Learned estimates of DFT results (not first-principles results):

With ML-r²SCAN, we obtain for Zn$_8$VTi$_7$N$_{16}$ in P1, #1 an incompressibility of 170 GPa. Calculations on CsLu$_2$F$_7$ in Cmmm, #65 with ML-HSE yield a predicted bandgap of 8.55 eV. With ML-r2SCAN+rVV10 with HSE06 band edges, we obtain for monolayer GeSe on Ni(111) (remark: this method failed a lab check) an n-type Schottky barrier height of 0.88 eV. With ML-r2SCAN+D3, we obtain for amorphous germanium-silicon-sulfur (35 at.% Ge, 16 at.% Si and 49 at.% S) (remark: a learned potential made the glass) an energy of formation (E$_{form}$) of -0.29 eV per atom. Calculations on RbTlF$_3$ in Aem2, #39 with ML-PBEsol+U yield an ε$_∞$ of 2.83. Calculations on a single copper impurity atom in vanadium metal (V) in Pm$\bar{3}$n, #223 with ML-r²SCAN yield an E$_{sol}$ relative to the pure solute element of 0.12 eV. With ML-r2SCAN+rVV10 with HSE06 band edges, we obtain for the interface between molybdenum (110) and aluminum nitride (10$\bar{1}$0) (wurtzite structure) an n-type Schottky barrier height of 2.79 eV. Calculations on a gold (111) contact on ScAuSn (110) with ML-r2SCAN+rVV10 with HSE06 band edges (remark: this method failed a lab check) yield an n-type Schottky barrier height of 0.23 eV. With ML-r2SCAN+rVV10, we obtain for Hf$_2$OsZn in P2$_1$/m, #11 an incompressibility of 156 GPa. With ML-r2SCAN+rVV10, we obtain for amorphous germanium-tellurium-sulfur (26 at.% Ge, 30 at.% Te and 44 at.% S) (remark: a learned potential made the glass) a formation energy relative to the pure elements of -0.15 eV per atom. Calculations on C$_4$H$_6$O$_7$Sr in P2$_1$, #4 with ML-r²SCAN yield an average electron effective mass of 5.8 mₑ. Calculations on amorphous tantalum-nitrogen-hydrogen (76 at.% Ta, 6 at.% N and 18 at.% H, 1.426 g/cm3) with ML-r2SCAN+rVV10 (remark: a learned potential made the glass) yield a formation energy relative to the pure elements of -0.06 eV per atom.